hexagonal CdBr2 (P63mc, hexagonal); ML-r2SCAN+rVV10; hole eff. mass 2.2 m₀
orthorhombic LaTeO3(NO3) (Cmce, orthorhombic); ML-r2SCAN+rVV10; hole eff. mass 4 m₀
triclinic (H3O)C2O2Br3·5H2O (P-1, triclinic); ML-r2SCAN+rVV10; hole eff. mass 9 m₀
Li2CuMnO4 (P2/m); ML-r2SCAN+U; hole eff. mass 2.6 m₀
orthorhombic BaBrF (Pnma, orthorhombic); ML-r2SCAN+rVV10; hole eff. mass 2.9 m₀
Cs2MgBe2Se4 (C2/m); ML-r2SCAN+rVV10; hole eff. mass 1.1 m₀
triclinic Cs2Cd3S4 (P-1, triclinic); ML-r2SCAN; hole eff. mass 2.2 m₀
monoclinic AlRe3O12 (P2/m, monoclinic); ML-r2SCAN; hole eff. mass 8 m₀